Machine-learning estimates, not calculations

Formula, Space group, System, Functional, Remark, Result
diamond, -, interstitial F atom immediately neighbouring a single Si atom replacing C, estimated HSE06, -, E_B (neutral) 0.55 eV
beta-Si3N4, P63/m, As on N's site next to Mg on Si's site, ML-predicted HSE06, shallow levels aren't counted, E(-1/-2) − E_VBM 3.05 eV
monoclinic ZrO2, P21/c, Sr occupying one Zr site with one C atom in place of a host Zr atom as its nearest neighbour, ML-estimated HSE06, shallow levels aren't counted, +1/0 ionization level above the VBM 0.65 eV
InGaZnO4, P2/m, "Hf on Ga's site next to a vacancy of Ga, an ordered alloy", ML-predicted HSE06, shallow levels aren't counted, (+1/-1) level measured from the valence band maximum 1.3 eV
CuAu-I ordered InGaAs2, P-4m2, "Mg substituting for In next to W substituting for Ga, an ordered alloy", ML-predicted HSE06, shallow levels aren't counted, E(+1/0) − E_VBM 0.45 eV
diamond cubic Si, Fd-3m, "complex of a V_Si vacancy and an extra, interstitial Co atom", ML-estimated HSE06, -, binding energy (Fermi level at mid-gap) 1.59 eV
ZnO, P63mc, "interstitial B atom in the -1 charge state, wurtzite", ML-HSE06, -, migration energy 1.38 eV
rutile TiO2, -, one Cl atom in place of a host O atom and a vacancy on the O sublattice on neighbouring sites, ML-predicted HSE06, -, binding energy (positive if they attract) (Cl_O(+3) + v_O(+2) → Cl_O–v_O(+5)) 0.22 eV
polar orthorhombic HfO2, Pca21, Sc substituting for Hf paired with B occupying one Hf site at nearest-neighbour distance, ML-predicted HSE06, shallow levels aren't counted, (-2/-3) level measured from the valence band maximum 5.46 eV
beta-Ga2O3, C2/m, one Mo atom in place of a host Ga atom in the first coordination shell of a single Sn atom replacing Ga, ML-estimated HSE06, -, binding energy for Mo_Ga(+1) + Sn_Ga(+1) → Mo_Ga–Sn_Ga(+2) -0.37 eV
bulk 2H-WSe2, -, nearest-neighbor pair of Fe replacing a W atom and a Cu atom occupying a W site, estimated HSE06, -, pair binding energy for a Fermi level at the conduction band's bottom -0.78 eV
4H-SiC, -, B in place of one C atom paired with a Li_i interstitial, ML-predicted HSE06, -, Fermi-level-dependent binding energy at mid-gap 1.03 eV
fluorite CaF2, -, beryllium in place of one calcium atom next to a hydrogen interstitial, estimated HSE06, -, fixed-charge binding energy (q = +1) 1.08 eV
wurtzite GaN, P63mc, nearest-neighbour configuration of substitutional Be on the Ga site and Hf at a site normally held by Ga, ML-HSE06, -, binding energy with pair and constituents neutral 3.38 eV
HfZrO4, Pc, "Lu on Hf's site next to Ta on Zr's site, an ordered alloy", surrogate HSE06, -, binding energy for Lu_Hf(-1) + Ta_Zr(0) → Lu_Hf–Ta_Zr(-1) 0.09 eV
wurtzite AlN, P63mc, Fe on the Al sublattice immediately neighbouring Si occupying one Al site, ML-estimated HSE06, shallow levels aren't counted, location of ε(+1/0) above the valence band edge 2.74 eV
MgO, -, "Pt atom at an interstitial site in charge state +2, rock-salt", ML-r2SCAN, -, diffusion barrier 1.2 eV
θ-Al2O3, -, Mn_Al-V_O complex, ML-estimated HSE06, -, binding energy of the +2 complex 0.4 eV
"SiGe, ordered as zinc blende (the real alloy is random)", -, B on the Si site next to O replacing a Ge atom, surrogate HSE06, -, binding energy evaluated at the conduction band's bottom 0.26 eV
α-quartz SiO2, P3221, Ge on Si's site next to Y on Si's site, surrogate HSE06, -, binding energy (positive if they attract) (Ge_Si(0) + Y_Si(+1) → Ge_Si–Y_Si(+1)) 0.28 eV
2H-MoS2, -, Ti on Mo's site next to interstitial Cr, ML-HSE06, -, binding energy (positive if they attract) (between neutral defects) 3.38 eV
Ge, -, "-2 state of Cd_Ge–V_Ge pair, diamond-cubic", ML-predicted HSE06, -, migration barrier 1.39 eV
hafnon (HfSiO4), -, interstitial N next to interstitial Ni, ML-predicted HSE06, shallow levels aren't counted, transition level above valence band (+1/0) 3.1 eV
hexagonal La2O3, -, extra C atom between lattice sites immediately neighbouring C substituting for La, ML-predicted HSE06, shallow levels aren't counted, ε(-1/-3) − E_V 4.09 eV
GaSb, F-43m, "Re_Ga-V_Ga pair with charge +2, zinc-blende", ML-estimated r2SCAN, -, rate-limiting migration barrier 1.98 eV
rhombohedral LaAlO3, -, B_Al-K_Al complex, ML-predicted HSE06, shallow levels aren't counted, thermodynamic 0/-1 level above the valence band 1.56 eV
BeO, -, "diffusing Pd interstitials carrying total charge 0, wurtzite", surrogate HSE06, -, kinetic barrier to long-range diffusion 0.64 eV
zinc-blende ZnS, -, Cl_S-Mn_i pair, surrogate HSE06, shallow levels aren't counted, +2/+1 thermodynamic level (from VBM) 2.06 eV
rutile SnO2, -, Cl_O-V_Sn complex, ML-HSE06, -, "complex binding energy, Cl_O(+1) + v_Sn(-1) → Cl_O–v_Sn(0) 2.79 eV"
cubic In2O3, -, "nearest-neighbor pair of an extra, interstitial K atom and La substituting for In", ML-estimated HSE06, -, binding energy (positive if they attract) (La_In(0) + K_i(+1) → La_In–K_i(+1)) 0.1 eV
CdTe, -, "P in interstitial configuration, q = +1, zinc-blende", estimated r2SCAN, -, migration barrier 0.59 eV